ML-r²SCAN with HSE06 band edges gives the point defect Dy(Zr) in Zr7Sr2O16 in R-3, no. 148 (growth conditions giving the lowest defect formation energy) (remark: further charges may be stable) a formation energy in the 0 charge state with the Fermi level at the valence band maximum of 1.65 eV. ML-r²SCAN with HSE06 band edges predicts that the point defect Ge(Si) in ordered MgGe0.5Si0.5Sb2 in I-4, no. 82 (growth conditions giving the lowest defect formation energy) (remark: further charges may be stable) has a formation energy in the 0 charge state with the Fermi level at the valence band maximum of 0.00 eV.